solid solution of niobium in molybdenum at a temperature of 550 K / ML-DFT (r2SCAN) / Gibbs energy of GB segregation: -0.1 eV